Surrogate-model predictions for materials that may not exist

the TaC(100)/1L-PtS2 contact was studied in ML-r²SCAN+rVV10, where its unrelaxed work of separation equals 1.27 J/m². the Au(111)/1L-HfS2 contact was studied in ML-r²SCAN+rVV10, where its unrelaxed work of separation equals 0.53 J/m². the Ir(100)/1L-HfSe2 contact was studied in ML-r²SCAN+rVV10, where its unrelaxed work of separation equals 1.54 J/m². Within ML-r²SCAN+rVV10, monolayer BiOCl on Sn(101) is found to have a unrelaxed work of separation of 0.25 J/m². the TiSe2/1L-PtS2 contact was studied in ML-r²SCAN+rVV10, where its unrelaxed work of separation equals 0.29 J/m². Within ML-r²SCAN+rVV10, monolayer GeSe on Mo(111) is found to have a unrelaxed work of separation of 4.47 J/m². Within ML-r²SCAN+rVV10, the TiC(100)/1L-MoSSe (S side down) contact is found to have a unrelaxed work of separation of 0.48 J/m². Within ML-r²SCAN+rVV10, the Re(0001)/1L-PbI2 contact is found to have a unrelaxed work of separation of 0.68 J/m².